Machine-learning estimates, not calculations

When orthorhombic ScSi(001) on cubic Ca(111) is calculated with estimated r²SCAN+rVV10, the work of separation is 1.59 J/m². We ran estimated r²SCAN+rVV10 on a film of Zn(0001) on WC-terminated W<sub>2</sub>C(110) (remark: this method has passed no lab check, and failed one on pairs that react) and found that its work of separation is 2.68 J/m². When hexagonal NbN(10-10) on tetragonal MoSi<sub>2</sub>(110) is calculated with estimated r²SCAN+rVV10, the work of separation is 2.11 J/m². We ran estimated r²SCAN+rVV10 on a film of CuPd(110) on SrF<sub>2</sub>(111) (remark: this method failed a lab check: a work of adhesion's change between two substrates) and found that its work of separation is 0.58 J/m². When hexagonal MgB<sub>2</sub>(10-11) on tetragonal CoSn<sub>2</sub>(110) is calculated with estimated r²SCAN+rVV10, the work of separation is 1.66 J/m². We ran estimated r²SCAN+rVV10 on hexagonal Ru(0001) on β-MoTe<sub>2</sub>(001) and found that its work of separation is 1.84 J/m². When cubic VH<sub>2</sub>(111) on rhombohedral NaYS<sub>2</sub>(0001) is calculated with estimated r²SCAN+rVV10 (remark: this method failed a lab check: work of separation), the work of separation is 0.3 J/m². When P21/c La2Si2O7(001) on C2/m Al2O3(100) is calculated with estimated r²SCAN+rVV10, the work of separation is 0.99 J/m².